Estimated by a model fitted to DFT

Formula  Method  Remark  Interfacial work of separation [J/m2]
I41md NbP(001) on Cmc21 K2Se3(010)  ML-predicted r2SCAN+rVV10  this method failed a lab check: work of separation  2.78
Bi2SiO5 (100)/Ba3SiO5 (110)  ML-predicted r2SCAN+rVV10  -  1.78
Ti2InN (10-10)/LaSb (100)  ML-predicted r2SCAN+rVV10  -  1.08
ZrSi2 (010)/YZn (100)  ML-predicted r2SCAN+rVV10  -  3.94
Co2FeAl (110)/Sr2Ta2O7 (010)  ML-predicted r2SCAN+rVV10  this method failed a lab check: work of separation  0.76
P63/mmc Zr(10-11) on Fm-3m GeTe(100)  ML-predicted r2SCAN+rVV10  this method failed a lab check: work of separation  2.92
I4/mmm MoSi2(001) on P42/mnm CrO2(110)  ML-predicted r2SCAN+rVV10  -  2.14
Y3TaO7 (100)/TiPtGe (110)  ML-predicted r2SCAN+rVV10  -  1.93
P-3m1 TiSe2(0001) on R-3m NaInSe2(01-12)  ML-predicted r2SCAN+rVV10  this method failed a lab check: work of separation  0.17
CoSi2 (110)/Ba4Sb2O (101)  ML-predicted r2SCAN+rVV10  this method failed a lab check: work of separation  1.31
Pd (111)/TaN-terminated ε-TaN-structured TaN (11−21) interface  ML-predicted r2SCAN+rVV10  this method has passed no lab check, and failed one on pairs that react  3.83
NiB (010)/NbSe2 (0001)  ML-predicted r2SCAN+rVV10  -  1.28